Predictions of a model fitted to DFT for possibly hypothetical materials:

compound, space group, case, functional, remark, energy of defect formation with the Fermi level at the gap centre [eV]
Sr3Ga2Sb4, Pnnm, "Li on Sr's site, in the growth that favours it most", ML-r2SCAN+rVV10 with HSE06 band edges, further charges may be stable, 0.7